Surrogate-model predictions

ML-predicted r2SCAN+rVV10 gives Pm-3m TmMg(110) on P-3m1 Rb2PtC2(10-10) (remark: this method failed a lab check: work of separation) a work of separation of 0.6 J/m².
ML-predicted r2SCAN+rVV10 gives P6_3/mmc NiSb(0001) on top of I4_1/amd ScVO4(100) (remark: this method failed a lab check: work of separation) a work of separation of 1.4 J/m².
ML-predicted r2SCAN+rVV10 gives Cmcm TaB(001) on top of I4/mmm ZrH2(101) a work of separation of 3.3 J/m².
ML-predicted r2SCAN+rVV10 gives P2_13 CoSi(110) on top of Pbcn Mo2C(101) a work of separation of 3.7 J/m².
ML-predicted r2SCAN+rVV10 gives P6_3/mmc AlTi4N3(0001) on top of R-3m RbErS2(0001) (remark: this method failed a lab check: work of separation) a work of separation of 0.4 J/m².
ML-predicted r2SCAN+rVV10 gives Fm-3m HfC(100) on top of I4/m Ga2Te5(101) (remark: this method failed a lab check: work of separation) a work of separation of 0.9 J/m².
ML-predicted r2SCAN+rVV10 predicts that P-4m2 InGaSb2(001) [zincblende (100)] on top of Pmn2_1 Cu3AsS4(110) has a work of separation of 0.6 J/m².
ML-predicted r2SCAN+rVV10 gives P6_3/mmc Ti2AlN(0001) on top of Pnma SnS(100) (remark: this method failed a lab check: work of separation) a work of separation of 3.1 J/m².
ML-predicted r2SCAN+rVV10 gives P4_2/nmc Nb4O5(201) on top of P-3m1 NiTe2(0001) a work of separation of 1.4 J/m².
ML-predicted r2SCAN+rVV10 predicts that Fm-3m TaN(100) on P63/mmc CrSb(10-10) has a work of separation of 0.9 J/m².
ML-predicted r2SCAN+rVV10 gives P4_2/n Ag4SiO4(111) on top of R3m GeTe(11-20) a work of separation of 0.9 J/m².
ML-predicted r2SCAN+rVV10 gives P-3m1 ZrTe2(0001) on top of R-3m RbDyO2(0001) (remark: this method failed a lab check: work of separation) a work of separation of 0.4 J/m².
ML-predicted r2SCAN+rVV10 predicts that I4/mmm NbGa3(101) on top of Pm-3m CoAl(110) has a work of separation of 3.4 J/m².
ML-predicted r2SCAN+rVV10 gives Fm-3m BaSe(100) on C2/c BiVO4(010) a work of separation of 0.6 J/m².
ML-predicted r2SCAN+rVV10 predicts that P6_3/mmc Ti2GaN(0001) on top of R-3m Sb2Te3(0001) (remark: this method failed a lab check: work of separation) has a work of separation of 2.2 J/m².
ML-predicted r2SCAN+rVV10 predicts that Fm-3m NbN(100) on top of P4/nmm InBi(001) has a work of separation of 0.9 J/m².